Surrogate-model predictions for known or invented materials

With ML-r2SCAN and HSE06, we obtain for monoclinic LiTlMoO4 [Cm, #8] an ε(0) of 12.6.

Calculations on triclinic Sr2GeSn2Si3O12 [P-1, #2] with ML-r2SCAN meta-GGA yield an ε(0) of 11.6.